According to ML-r²SCAN, Ca₆Ge₉N₁₆ (P1) has a predicted energy gap of 2.82 eV.

At the ML-r²SCAN level, the (032) Sr₂MgTe₆O₁₈ surface (Pccn) shows an ionization potential of 6.36 eV.